Rough figures, taken from calculations and perturbed at random

alpha-CaF2, complex of a vacant F site and a missing F atom
functional: approximate HSE06
fixed-charge binding energy for v_F(0) + v_F(+1) → v_F–v_F(+1): 0.46 eV

monoclinic HfO2, Ca in place of one Hf atom paired with S at an O site
functional: approximate HSE06
position of the +2/0 level above the VBM: 1.99 eV

beta-Ga2O3, Ca_Ga-Cl_O pair
functional: approximate HSE06
binding energy evaluated at mid-gap: 0.68 eV

bixbyite Sc2O3, single Al atom replacing Sc in the first coordination shell of Al occupying one Sc site
functional: approximate HSE06
binding energy of the neutral pair: 0.37 eV

rhombohedral LaAlO3, vacancy of Al next to interstitial H
functional: approximate HSE06
binding energy (Fermi level at mid-gap): 2.38 eV

wurtzite GaN, C_Ga substitution next to a V_N vacancy
functional: approximate HSE06
remark: C_Ga–v_N can rearrange into a lower defect
complex binding energy with E_F at the valence band's top: 1.05 eV

monoclinic ZrO2 (space group P21/c), Cl-on-O substitution with the Ca_Zr substitutional defect as its nearest neighbour
functional: approximate HSE06
binding energy (positive if they attract) (Ca_Zr(-2) + Cl_O(+1) → Ca_Zr–Cl_O(-1)): 1.43 eV

zinc-blende ZnTe, N on Te's site next to a vacancy of Zn
functional: approximate HSE06
remark: N_Te–v_Zn can rearrange into a lower defect
charge-conserving binding energy for N_Te(-1) + v_Zn(-1) → N_Te–v_Zn(-2): -0.36 eV

zinc-blende GaP, empty P lattice site and one Cd atom in place of a host Ga atom on neighbouring sites
functional: approximate HSE06
0/-1 level, VBM-referenced: 1.57 eV

zinc-blende InP (space group F-43m), Be occupying one In site and the S-on-P substitution on neighbouring sites
functional: approximate HSE06
reaction energy gain for Be_In(-1) + S_P(+1) → Be_In–S_P(0): 0.02 eV

sapphire (Al2O3), Mg-on-Al substitution in the first coordination shell of the C_O substitutional defect
functional: approximate HSE06
remark: the host may rearrange around C_O–Mg_Al(+3); C_O(+4) may not be converged
complex binding energy for total charge +3: 2.15 eV

diamond, complex of the C vacancy and interstitial H
functional: approximate HSE06
(-1/-2) level measured from the valence band maximum: 4.42 eV

hexagonal La2O3, Ge-on-La substitution immediately neighbouring Ge substituting for La
functional: approximate HSE06
remark: the host may rearrange around Ge_La–Ge_La(+3)
ε(+3/+2) referenced to the valence band edge: 0.55 eV

zinc-blende GaAs, substitutional As on the Ga site as a nearest neighbour of a vacancy on the Ga sublattice
functional: approximate HSE06
remark: As_Ga–v_Ga can rearrange into a lower defect; v_Ga can rearrange into a lower defect
complex binding energy for total charge 0: 1.75 eV

SiGe, ordered as zinc blende (the real alloy is random), Si monovacancy directly beside a vacancy left by a missing Ge atom
functional: approximate HSE06
remark: v_Ge–v_Si can rearrange into a lower defect; v_Ge(-1) can rearrange into a lower defect
binding energy of the pair in charge state -2: 1.82 eV

In0.5Ga0.5As, with In and Ga in alternate (001) planes (the real alloy is mostly random), Be_Ga-V_Ga pair
functional: approximate HSE06
remark: Be_Ga–v_Ga can rearrange into a lower defect
transition level below conduction band (-2/-3): 0.05 eV